Estimates from a network trained on simulations for known or invented materials

ML-r2SCAN run on La2NiAg (P4/mmm) finished: permittivity at 633 nm (ε2) = 16.9
ML-r2SCAN run on Ti6Ir2N (C2/m) finished: cohesive energy = 6.21 eV/atom
ML-r2SCAN+U run on NiZrF6 (R-3) finished: highest longitudinal phonon frequency at gamma = 657 cm-1
ML-r2SCAN run on Ti5In2 (#12) finished: interband ε2 (1.25 eV) = 31.9
ML-r2SCAN shifted to the HSE06 gap run on Li2In2TeS3 (#5) finished: refractive index at 589 nm = 2.46
ML-r2SCAN run on Pu2GeC3N7 (#13) finished: highest polar longitudinal frequency = 2239 cm-1
ML-r2SCAN run on Ta2Nb2Mn (I4/mmm) finished: permittivity at 633 nm (ε1) = -1.2
ML-r2SCAN+U run on AlMoO4 (#20) finished: magnetic moment = 0.012 μB/atom
ML-r2SCAN shifted to the HSE06 gap run on Ba2Mg(BO3)2 (#166) finished: birefringence at long wavelengths = 0.091
ML-HSE06 + spin-orbit coupling run on GaSb/Al0.625Ga0.375As0.875Sb0.125 on GaP0.5625Sb0.4375(001) finished: predicted second layer's gap = 1.75 eV
ML-r2SCAN+rVV10 run on SrSn2O2 (#166) finished: Debye temperature = 233 K
ML-r2SCAN run on BaSr3Ca2Yb2 (#99) finished: permittivity at 633 nm (ε1) = -8.3